Surrogate-model predictions for known or invented materials

- Ga2Mg2Sr [No. 11]: ML-r²SCAN bare plasma frequency ω_pl 4.24 eV
- PdSr2Sb3 [No. 8]: ML-r²SCAN bare plasma frequency ω_pl 2.86 eV